Output of a DFT surrogate (not simulated directly):

ML-r2SCAN meta-GGA run on Be₂GeThN₄ in #11 finished: static dielectric constant = 24.5
ML-r2SCAN+rVV10 with HSE06 band edges run on P63/mmc Ho(10-10) on F-43m ZrCoBi(110) (remark: this method failed a lab check; 4f levels left out) finished: electron Schottky barrier = 0.53 eV
ML-r2SCAN+rVV10 run on amorphous Nb₂O₅-doped ZrO₂ (10.5 mol% Nb₂O₅) (remark: a learned potential made the glass) finished: Young's modulus = 130 GPa
ML-r2SCAN+rVV10 run on amorphous Nb₂O₅-doped Ta₂O₅ (7 mol% Nb₂O₅) (remark: a learned potential made the glass) finished: formation energy per atom = -3.02 eV/atom
ML-HSE06 hybrid DFT run on CsKSe2S6 in P-43n finished: predicted bandgap energy = 2.64 eV
ML-r2SCAN meta-GGA run on Au₂Pd₉V in #123 finished: shear modulus G = 53 GPa
an ML model of a dielectric-dependent hybrid + SOC run on junction between β-Al₁.₂₅In₀.₂₅Ga₀.₅O₃ and β-(AlₓGa₁₋ₓ)₂O₃ (x = 0.75) grown on β-Al₀.₇₅In₀.₅Ga₀.₇₅O₃(010) (remark: this method failed a lab check) finished: barrier height for holes going from β-Al₁.₂₅In₀.₂₅Ga₀.₅O₃ to β-Al₁.₅Ga₀.₅O₃ = -0.01 eV
ML-r2SCAN+rVV10 run on amorphous Al₂O₃/GeO₂-doped Ta₂O₅ (10.6 mol% Al₂O₃ and 7.7 mol% GeO₂) (remark: a learned potential made the glass) finished: density (d) = 7.01 g cm⁻³